Approximate values: calculated results with some random noise added.

The approximate r2SCAN (Ansatz, unrelaxed, k points: 4) functional places the segregation energy relative to the bulk for the B-doped a-Ti0.50Si0.50/Si contact (sample 3, dopant on Si site 2 in the film, coordination 4 Ti + 4 Si) at about -1.08 eV.
System: a zinc divacancy (VZn–VZn) in zinc-blende ZnS (remark: v_Zn–v_Zn(0) can rearrange into a lower defect; v_Zn–v_Zn can rearrange into a lower defect); functional: approximate HSE06; E_bind for neutral defects (positive = bound): about 0.8 eV.
Within approximate HSE06, the transition level ε(+/2+) measured down from the CBM for the N–N complex (NO–NO) in orthorhombic Si2N2O (Cmc21) comes to about 6.31 eV.
Our approximate HSE06 estimate of the dopant segregation energy (interface minus Si bulk) for the Si0.75Ge0.25/Si(110) interface containing H interstitials (1.19×10¹⁴ atoms/cm²) (remark: the alloy is an ordered stand-in) is -0.02 eV.
System: the Si–H complex (Si_N–H_i) in β-Si3N4 (P63/m); functional: approximate HSE06; metastable transition level ε(+/2+) measured down from the CBM: 3.4 eV.
If approximate HSE06 + SOC is used for the phosphorus impurity occupying germanium site 2 in plane 2, surrounded by 4 Ge, at an amorphous Ti0.50Ge0.50 contact on germanium (sample 1), the resulting shift in the Schottky barrier for electrons is -0.18 eV.
The approximate r2SCAN functional places the E_seg,min for gold in tungsten at 450 K at about -2.08 eV.
Note on C hopping between interstitial positions in bixbyite Y2O3 (q = -2): E_mig along [0 1 0] with approximate r2SCAN is 2.08 eV.
Question: For a HfSSe/MoSeTe heterobilayer (remark: unreliable, as it has next to no gap), what is the conduction band offset ΔEc (positive if lower in the bottom layer) in approximate r2SCAN+rVV10 with HSE06 band edges? Answer: about -0.94 eV.
For the Sn–Zr complex (SnHf–ZrHf) in m-HfO2, the transition level ε(2−/0) measured from the VBM expected from approximate PBE0 is about 4.9 eV.
The approximate r2SCAN (Ansatz, on a learned potential's structure, mesh ang: 32) data give the E_seg per defect for a (20-23) grain boundary in ruthenium with carbon occupying interstitial position 3 as about -0.6 eV.
For the Al-for-Ga or Al-for-In substitution at the heterointerface of In0.5Ga0.5P on (001)-oriented GaAs (1.56×10¹⁴ atoms/cm²), the substitutional impurity energy on the gallium site in the bulk region of GaAs, referenced to the principal interface site expected from approximate r2SCAN is about 0.1 eV.
With exchange and correlation described by approximate r2SCAN, the (0 0 1) in-plane migration barrier for P migration by the interstitial mechanism in BeO (P63mc, wurtzite, charge +5) (remark: In r2SCAN another form that isn't compact lies up to 0.1 eV below the one that the barrier counts from) is 3.83 eV.
At the approximate HSE06 level, the E_bind for neutral defects (positive = bound) for Al on C's site next to Mg on C's site in C (Fd-3m) is 4.57 eV.
For C on O's site next to Sr on Zr's site in monoclinic ZrO2 (P21/c), approximate r2SCAN gives the lowest energy found relative to the nearest-neighbour configuration for defects 4.52 Å apart in charge state -4 as about -0.8 eV.
We report the approximate r2SCAN diffusivity activation energy EA for v_Ag-mediated In_Ag diffusion in fcc Ag as 1.79 eV.
